These calculated values have been blurred a little, so none is exact

Formula; Symmetry; Case; Theory; Remark; Trap level Et − Ev (-4/-5) [eV]
monoclinic HfO2; P21/c; Ti on Hf's site next to a vacancy of Hf; approximate HSE06; "Ti_Hf–v_Hf(-4) may not be converged; some electrons of Ti_Hf–v_Hf(-5) may be the host's own; Ti_Hf–v_Hf(-5) may not be converged; Ti_Hf–v_Hf can rearrange into a lower defect"; 5.03